Machine-learning estimates, not calculations

1. α-Al2O3, Sb_Al-H_i complex: ML-estimated HSE06 (remark: shallow levels aren't counted) position of the -1/-3 level above the VBM 7.61 eV
2. 4H-SiC, Be on C's site next to P on Si's site: ML-HSE06 binding energy (positive if they attract) (between neutral defects) 3.86 eV
3. monoclinic ZrO2 (P21/c), Se at a site normally held by O with Ga occupying one Zr site as its nearest neighbour: surrogate HSE06 (remark: shallow levels aren't counted) location of ε(+3/+1) above the valence band edge 1.28 eV
4. polar orthorhombic HfO2, lanthanum in place of one hafnium atom next to an extra, interstitial copper atom: ML-predicted HSE06 binding energy (positive if they attract) (La_Hf(0) + Cu_i(+2) → La_Hf–Cu_i(+2)) 0.54 eV
5. wurtzite GaN (P63mc), Ag on Ga's site next to interstitial N: ML-estimated HSE06 energy lowering upon pairing, Ag_Ga(-2) + N_i(+1) → Ag_Ga–N_i(-1) 1.77 eV